Q: What does ML-r2SCAN+rVV10 give for the InGaSb$_2$ (001) [zincblende (100)]/MgI$_2$ (0001) interface (remark: this method failed a lab check)?
A: The work of separation is 0.20 J/m².

Task: estimate the ML-r2SCAN result for orthorhombic Ca$_{16}$AlIn$_2$Pt$_3$ (Pnn2, No. 34).
Answer: plasma frequency 1.76 eV

Q: What does ML-HSE06 + SOC give for the interface of InAs with In$_{0.625}$Al$_{0.375}$As$_{0.8125}$Sb$_{0.1875}$ on a (001) InP substrate (remark: this method failed a lab check)?
A: The electron barrier from the first layer into the second is 0.55 eV.

Task: estimate the ML-HSE06 result for tetragonal MgScAlS$_4$ (I$\bar{4}$, No. 82).
Answer: electronic permittivity 4.24

Task: estimate the ML-r2SCAN result for a neutral Zn vacancy in Ca3Zn7Pt4 (C2/m) (Zn-rich).
Answer: defect formation energy 1.00 eV

Task: estimate the ML-r2SCAN+rVV10 result for single-layer MoSSe (S side down) supported on IrO$_2$ (110).
Answer: unrelaxed work of separation 0.52 J/m²

Q: What does ML-r2SCAN give for cubic Ba$_2$TbAuO$_6$ (Fm$\bar{3}$m, No. 225)?
A: The hole mass is 2.89 m_e.

Task: estimate the ML model of a learned potential result for melt-quenched amorphous Ge$_{25}$Te$_{75}$.
Answer: density 5.33 g/cm³

Q: What does ML-HSE06 + SOC give for the interface of Al$_x$Ga$_{1-x}$N (x = 0.9375) with In$_{0.1875}$Al$_{0.1875}$Ga$_{0.625}$N on a (10$\bar{1}$0) GaN substrate (remark: this method failed a lab check)?
A: The electron barrier from the first layer into the second is -1.30 eV.

Task: estimate the ML-HSE06 + SOC result for Zn0.4375Cd0.5625Se/InAs on InP(001) (remark: this method failed a lab check).
Answer: electron barrier from the first layer into the second -0.41 eV

Q: What does ML-r2SCAN give for triclinic Zn$_{10}$CdGa$_3$Fe$_3$Ni$_{11}$O$_{31}$ (P$\bar{1}$, No. 2)?
A: The hole mass is 3.03 m_e.

Q: What does ML-r2SCAN give for tetragonal InCd (P4/mbm, No. 127)?
A: The plasma frequency is 8.88 eV.